Estimates, from a fitted model

For each compound: ML-estimated bulk modulus B [GPa]; ML-estimated atomic volume [Å³/atom]; ML-estimated shear modulus [GPa]
Sr8Sb4H2Se: 35, 30.9, 23.9
Hg2GeI6Br2: 13, 38.8, 6.4
Ti2Fe2O7: 200, 10.65, 81
MgP2O6: 76, 11.58, 52
Ge0.9Mg0.1: 66, 20.4, 38.2
CuPdS0.1O2.9 (R-3c, no. 167): 170, 10.64, 47.6
RbCrAs2O7 (P2_1/c, no. 14): 55, 14.28, 33.8
ReC4: 350, 8.41, 255
Sr2Fe2CuO6: 120, 12.68, 57
GeIr3: 300, 14.14, 106
Sc1.38Zr0.1F2.62 (Pm-3m, no. 221): 77, 13.34, 37.7
Ni0.98Nb0.02O: 190, 9.16, 89
Sr0.92Ba0.08RuF6: 49, 13.36, 24.2
Zn4Si2O7(OK)2: 71, 13.64, 34.8
Mn3Si0.19P0.81: 120, 12.29, 74
NaSrMg2F7: 71, 12.51, 35.9